formula	symmetry	system	functional	work function [eV]
Zr6V2CuPd10Se4	P2/m, #10	(001) facet	ML-DFT (r2SCAN)	4.6